Output of a DFT surrogate for materials that may not exist.

compound, symmetry, case, theory, remark, transition level above valence band (+1/0) [eV]
MgMoO4, "P2/c, No. 13", magnesium-site terbium (Tb_Mg), ML-HSE06 hybrid DFT, further charges may be stable; 4f levels left out, 3.3
Si, Fd-3m, Si vacancy, ML-HSE06 hybrid DFT, further charges may be stable, 0.3
Y8AgIn7O24, P-1, O vacancy, ML-DD-RSH-CAM, further charges may be stable, 2.0
Na3AgO2, "Ibam, No. 72", sodium-site strontium (Sr_Na), ML-r2SCAN with HSE06 band edges, further charges may be stable, 2.1